# ML estimates (not simulated directly)

ML-r2SCAN+rVV10 with HSE06 band edges run on single-layer Sb2Te3 on a Nb(110) electrode (remark: this method failed a lab check) finished: electron barrier = -0.17 eV
ML-r2SCAN+rVV10 with HSE06 band edges run on single-layer BiOBr on an Au(111) electrode (remark: this method failed a lab check) finished: electron barrier = -0.08 eV
ML-r2SCAN+rVV10 with HSE06 band edges run on single-layer GaTe on a Td-MoTe2 electrode (remark: this method failed a lab check) finished: electron barrier = 1.21 eV
ML-r2SCAN+rVV10 with HSE06 band edges run on single-layer WSi2N4 on an Au(100) electrode (remark: this method failed a lab check) finished: electron barrier = 1.48 eV
ML-r2SCAN+rVV10 with HSE06 band edges run on single-layer ZrS2 on a Rh(110) electrode (remark: this method failed a lab check) finished: electron barrier = 0.65 eV
ML-r2SCAN+rVV10 with HSE06 band edges run on monolayer ZrSe2 on Td-MoTe2 (remark: this method failed a lab check) finished: electron barrier = 0.24 eV
ML-r2SCAN+rVV10 with HSE06 band edges run on single-layer GaTe on a Pb(100) electrode (remark: this method failed a lab check) finished: electron barrier = 0.49 eV
ML-r2SCAN+rVV10 with HSE06 band edges run on monolayer GeSe on PdTe2 (remark: this method failed a lab check) finished: electron barrier = 1.30 eV
ML-r2SCAN+rVV10 with HSE06 band edges run on single-layer SnO on a W(110) electrode (remark: this method failed a lab check) finished: electron barrier = 1.75 eV
ML-r2SCAN+rVV10 with HSE06 band edges run on monolayer ZrSe3 on Ru(0001) (remark: this method failed a lab check) finished: electron barrier = 0.18 eV
ML-r2SCAN+rVV10 with HSE06 band edges run on single-layer PdS2 on a ZrSiTe electrode (remark: this method failed a lab check) finished: electron barrier = 0.93 eV
ML-r2SCAN+rVV10 with HSE06 band edges run on single-layer ZrS3 on a HfSiS electrode (remark: this method failed a lab check) finished: electron barrier = 0.19 eV